A fitted model's guesses for possibly hypothetical materials (not calculations)

Within ML-G0W0 with spin-orbit coupling, monoclinic Pb₂Se₃Tl₂ (C2/m) is found to have an estimated band gap of 0.58 eV.